Surrogate-model predictions

According to ML-predicted HSE06, a Ni_i interstitial beside F on the O site in monoclinic HfO2 has a binding energy at E_F = mid-gap of -0.18 eV.